Surrogate-model predictions for materials that may not exist (not simulated directly):

| Formula | Theory | Remark | Work of separation [J/m²] |
|---|---|---|---|
| K(110) bonded to ZrO2(−111) (baddeleyite type) | ML-r2SCAN+rVV10 | this method failed a lab check | 0.49 |
| Re(0001) bonded to V-terminated 211 MAX-structured V2AlC(0001) | ML-r2SCAN+rVV10 | this method failed a lab check | 5.85 |
| Fe(110) bonded to N-terminated ε-Fe2N-structured Ta2N(−12−11) | ML-r2SCAN+rVV10 | this method failed a lab check | 3.83 |
| Ag(111) bonded to molybdenum disilicide-structured MoSi2(001) | ML-r2SCAN+rVV10 | this method failed a lab check | 2.24 |